Crystal	Space group	Functional	Plasma frequency [eV]
Ba4LaZr3O12	Amm2, #38	ML-DFT (r2SCAN)	1.01
La8Sc4AlGa2N9	P4/mmm, #123	ML-DFT (r2SCAN)	2.56
Pt6Ge2Si	P-62m, #189	ML-DFT (r2SCAN)	4.09
Hf2LuC2	C2/m, #12	ML-DFT (r2SCAN)	3.20
TiCoAl4	Pmma, #51	ML-DFT (r2SCAN)	2.69
BaSr2Ga12Co3	P21/m, #11	ML-DFT (r2SCAN)	2.52
Sc6GeS4	C2/m	ML-DFT (r2SCAN)	2.62
CaSc2Au4	Immm, #71	ML-DFT (r2SCAN)	3.85
Nb2WRh9	P4/mmm, #123	ML-DFT (r2SCAN)	5.14
FeRh5In4	P4/mmm, #123	ML-DFT (r2SCAN)	3.65
Y2PdPt5	Pbam, #55	ML-DFT (r2SCAN)	4.27
SrZnGe	P63mc, #186	ML-DFT (r2SCAN)	1.42
Sc6Sn5	Ibam, #72	ML-DFT (r2SCAN)	1.52
ScZrIrAg	C2/m, #12	ML-DFT (r2SCAN)	3.58
FeRh2Pt8	Pm, #6	ML-DFT (r2SCAN)	4.00
Ti2NbFe9SnIr3	Cmcm, #63	ML-DFT (r2SCAN)	2.72